Predictions of a model fitted to DFT.

Calculations on the (1 0 0) facet of CaBe2Ge2-type LaNi2As2 with ML-r²SCAN yield a work function φ of 3.90 eV.
With ML-r²SCAN0, we obtain for La8Hf7TiO28 (Pmmn) an electronic part of the relative permittivity (εel) of 3.95.
Calculations on FrKAcYTe4 (Pm) with ML-r²SCAN+rVV10 yield an estimated band gap of 1.76 eV.
With ML-r²SCAN, we obtain for LaBe2H7 (#92) (for T = 300 K) a κL (isotopically pure) of 4.5 W/(m K).
Calculations on the (100) surface of Sr3YNbF14 (P2221) (from the bulk band edges) with ML-r²SCAN yield an ionization energy of 8.84 eV.
Calculations on Cu2Be2GeO5 (#2) with ML-r²SCAN0 yield a static dielectric constant of 7.8.
With ML-r²SCAN+rVV10 with HSE06 band edges, we obtain for CeO2 (111) covered by Cr (110) an n-type Schottky barrier height of 0.61 eV.
With ML-r²SCAN, we obtain for Sr2Zr3TiF20 (#8) (for T = 300 K) a κL (isotopically pure) of 0.80 W/(m K).
With ML-r²SCAN, we obtain for TiZr2O6 (#136) (temperature: 300) a Tr(κL)/3 of the isotopically pure material at 300 K (BTE, r2SCAN functional) of 4.8 W/(m K).
With ML-r²SCAN, we obtain for Al_{Mg} in rock salt MgO (remark: further charges may be stable) a (0/+1) charge transition level above the VBM of 6.41 eV.
With ML-r²SCAN+rVV10, we obtain for Y4CI5 (#12) an estimated band gap of 0.00 eV.
Calculations on the interface of AlSb0.625As0.375 with Al0.4375In0.5625P (substrate: GaAs(001)) with ML-HSE06+SOC (remark: this method failed a lab check) yield a valence band offset (first layer relative to the second layer) of 1.10 eV.
Calculations on Mg_{Al} in AgAlS2 (#122) (at the allowed chemical potentials that minimize its formation energy) with ML-r²SCAN with HSE06 band edges (remark: further charges may be stable) yield a formation energy (EF = Eg/2) of 0.13 eV.
Calculations on SnBi2Se4 in bilayer form with ML-r²SCAN+rVV10 (remark: this method failed a lab check) yield a separation work of 0.297 J/m2.
With ML-r²SCAN+rVV10 with HSE06 band edges, we obtain for a hexagonal Cd (0001)/orthorhombic GeAsSe (001) stack (remark: this method failed a lab check) an n-type Schottky barrier height of 0.51 eV.
With ML-r²SCAN+rVV10, we obtain for orthorhombic AlGaN2 (010) [wurtzite (10-10)] with an orthorhombic Ca3SiO (100) overlayer, coincidence cell 2 (remark: this method failed a lab check) an interface separation energy of 1.55 J/m2.